## TiNi2Sn2Ge3S12 in P2_1
ML-DFT-r2SCAN results
modulus of rigidity (G): 17.5 GPa

## SnTaNbO6 in Cm
ML-DFT-r2SCAN results
modulus of rigidity (G): 53 GPa

## CdSc2Te4 in Fd-3m
ML-r2SCAN+rVV10 results
modulus of rigidity (G): 16.5 GPa

## CuNi7Ta16O48 in P-1
ML-r2SCAN+U results
modulus of rigidity (G): 93 GPa

## GaSbPdRuO8 in I4_1md
ML-DFT-r2SCAN results
modulus of rigidity (G): 101 GPa

## Sr2Mn2Bi4O13 in R3
ML-DFT-r2SCAN results
modulus of rigidity (G): 38.7 GPa

## CrHg2H3Pd4F20 in C2/c
ML-r2SCAN+U results
modulus of rigidity (G): 19.5 GPa

## La2MnZrO6 in P2_1/c
ML-r2SCAN+U results
modulus of rigidity (G): 63 GPa

## Ga2Fe4Ni4Ir6Au in R3m
ML-DFT-r2SCAN results
modulus of rigidity (G): 91 GPa

## MoAlGe in Fdd2
ML-DFT-r2SCAN results
modulus of rigidity (G): 109 GPa

## Y2ScIn3Au24 in P4/m
ML-DFT-r2SCAN results
modulus of rigidity (G): 20.2 GPa

## SrCaAu6 in P4/mmm
ML-r2SCAN+rVV10 results
modulus of rigidity (G): 19.1 GPa